Calculated results with some random noise added

Compound	Symmetry	System	Theory	Remark	Result
Si-I	-	first-neighbour pair formed by the Si interstitial and one Te atom in place of a host Si atom	approximate HSE06	the host may rearrange around Te_Si–Si_i(0)	association energy for Te_Si(0) + Si_i(0) → Te_Si–Si_i(0) 2.49 eV
alpha-Al2O3	R-3c	nearest-neighbor pair of magnesium replacing an aluminum atom and calcium on the aluminum site	approximate HSE06	-	binding energy with the Fermi level at the conduction band's bottom -0.56 eV
alpha-quartz SiO2	-	C_O-C_Si pair	approximate HSE06	-	thermodynamic +2/+1 level above the valence band 1.28 eV
wurtzite GaN	-	nearest-neighbour configuration of Li on the Ga sublattice and the Mg-on-Ga substitution	approximate HSE06	the host may rearrange around Li_Ga–Mg_Ga(+1)	fixed-charge binding energy for Li_Ga(+1) + Mg_Ga(0) → Li_Ga–Mg_Ga(+1) 1.05 eV
Ag	-	Ga_Ag–V_Ag pair, fcc	approximate r2SCAN	-	long-range migration barrier (in all three dimensions) 0.41 eV
baddeleyite-type HfO2	-	single La atom replacing Hf paired with substitutional Al on the Hf site at nearest-neighbour distance	approximate HSE06	the host may rearrange around Al_Hf–La_Hf(0)	charge-conserving binding energy for Al_Hf(0) + La_Hf(0) → Al_Hf–La_Hf(0) 2.03 eV
4H-SiC	-	complex of boron at a silicon site and chlorine replacing a carbon atom	approximate HSE06	-	E_B (neutral) 4.36 eV
zincite (ZnO)	-	nearest-neighbor pair of a H atom at an interstitial site and a H interstitial	approximate HSE06	-	defect-pair binding energy for H_i(+1) + H_i(+1) + 2 e⁻ → H_i–H_i(0) -0.38 eV
diamond	-	nearest-neighbor pair of silicon on the carbon site and germanium at a carbon site	approximate HSE06	-	transition level above valence band (+1/0) 0.19 eV
zinc-blende ZnTe	-	mobile interstitial Ti in charge state +1, unpaired electrons: 3	approximate r2SCAN	-	kinetic barrier to long-range diffusion (in all three dimensions) 0.79 eV
wurtzite AlN	-	Ca_Al-V_Al complex	approximate HSE06	the host may rearrange around Ca_Al–v_Al(0); the host may rearrange around Ca_Al–v_Al(-1); Ca_Al–v_Al can rearrange into a lower defect	0/-1 ionization level above the VBM 1.83 eV
quartz-type GeO2	-	+3 state of B(i)	approximate HSE06	r2SCAN's barrier changed by +0.32 eV from the smaller supercell to the larger, so it may not be converged in the cell's size	migration barrier (along [0 0 1]) 1.1 eV
C-type Y2O3	-	1NN complex of substitutional Ca on the Y site with Si on the Y sublattice	approximate HSE06	-	location of ε(0/-2) above the valence band edge 5.2 eV
HfSiO4	I41/amd	Ti_Hf substitutional defect immediately neighbouring B at a site normally held by Si	approximate HSE06	-	energy released by the reaction B_Si(-1) + Ti_Hf(-2) → B_Si–Ti_Hf(-3) -0.06 eV
GaAs	F-43m	interstitial Pd, q = 0, zinc-blende	approximate r2SCAN	-	hopping barrier for long-range diffusion (in all three dimensions) 0.07 eV
hexagonal La2O3	-	Ru interstitial carrying total charge +1, unpaired electrons: 1	approximate HSE06	-	migration enthalpy (within the (0 0 1) plane) 1.7 eV